Nb-terminated Nb₂AlC(0001) (211 MAX type)/Pt₃Sn(111) interface / ML-r²SCAN+rVV10 (remark: this method failed a lab check) / separation work 4.95 J/m²
interface between a-Ge₀.₇Lu₀.₃O₁.₈₅ and GaN / ML-r²SCAN with hybrid band edges (remark: a learned potential made the glass; this method failed a lab check) / conduction band discontinuity (insulator minus the semiconductor) 1.14 eV
amorphous Ge0.7Er0.3O1.85 on InGaAs2 / ML-r²SCAN with hybrid band edges (remark: a learned potential made the glass; this method failed a lab check; 4f levels left out) / conduction band discontinuity (insulator minus the semiconductor) 1.85 eV
Ba3Pt2Sn7 in Cmmm / ML-DFT-r2SCAN / bare plasma frequency ω_pl 3.71 eV